Estimated by a model fitted to DFT

estimated r2SCAN+rVV10 run on I4/mcm Ta2Si(101) on Pm-3m Ti3AlC(100) finished: work of separation = 4.1 J/m²
estimated r2SCAN+rVV10 run on cubic LaNi2(111) covered by hexagonal ZrNi3(0001) finished: work of separation = 3.4 J/m²
estimated r2SCAN+rVV10 run on spinel Co3O4(100) covered by orthorhombic SrSnO3(010) finished: work of separation = 2.4 J/m²
estimated r2SCAN+rVV10 run on Cmcm HfSi2(010) on I4/mmm TaNi2(112) finished: work of separation = 4.7 J/m²